Estimates for ideal, clean interfaces

Within ML-predicted r2SCAN+rVV10, Cu3Au(111) on NaF(110) (rock salt structure) (remark: this method failed a lab check: a work of adhesion's change between two substrates) is found to have a work of separation of 0.58 J m-2.
B2 YAg(110) covered by WC-type MoP(101̄1) was studied in ML-predicted r2SCAN+rVV10, where its work of separation equals 3 J m-2.